| Formula | Symmetry | Functional | Result |
|---|---|---|---|
| Sc3Si2O6Cl5 | C2/m | ML-DFT-r2SCAN | m_h* 4 mₑ |
| Te2GeO5 | C2/c | ML-DFT-r2SCAN | m_h* 2.0 mₑ |
| Al15Ge16WO48 | P312 | ML-DFT-r2SCAN | m_h* 17 mₑ |
| Ag2LaGaO4 | P2/m | ML-r2SCAN, averaged at 300 K, over all directions | average hole effective mass 1.5 mₑ |
| Sr3CaO4 | I-43m | ML-r2SCAN, without spin-orbit coupling, averaged at 300 K, over all directions | average hole effective mass 1.8 mₑ |
| Rb3AsS4 | Pnma | ML-r2SCAN+rVV10 | m_h* 4 mₑ |
| La3Li4SbS8 | R-3m | ML-DFT-r2SCAN | m_h* 0.9 mₑ |
| CoNd2SrS5 | I4/mcm | ML-DFT-r2SCAN | m_h* 1.6 mₑ |